Task: estimate the ML-r2SCAN result for Tl₃CaCdTa₃O₁₄ in C2/c, no. 15.
Answer: cohesive energy E_c 5.50 eV per atom

Q: What does ML-r2SCAN give for LaNiPd6 in P4/mmm?
A: The maximum sphere-projected spin moment is 1.27 Bohr magnetons.

Task: estimate the ML-r²SCAN+rVV10 result for Sr₂CdAs₂ in Cmc2₁, no. 36.
Answer: equivalent Debye temperature for the first phonon frequency moment 231 K

Task: estimate the ML-r2SCAN result for WRu₂Os in Ia3̄, no. 206.
Answer: reflectivity for light of wavelength 550 nm 64.0 %

Q: What does ML-r2SCAN give for Sc2TiTcB48 in I-4m2?
A: The imaginary part of the interband dielectric function at 0.75 eV is 18.1.

Task: estimate the ML-r²SCAN+rVV10 result for Sr₂GeSe₄ in P2₁/m, no. 11.
Answer: cohesive energy E_c 4.17 eV per atom

Task: estimate the ML-r²SCAN+rVV10 result for C₆H₆MnClO₄ in Cmcm, no. 63.
Answer: vibrational Helmholtz energy A_vib at 600 K 105 meV per atom

Task: estimate the ML-r2SCAN result for CsUBTe₄ in P2₁/m, no. 11.
Answer: separation between the lowest conduction band and the next one of the same spin 0.04 eV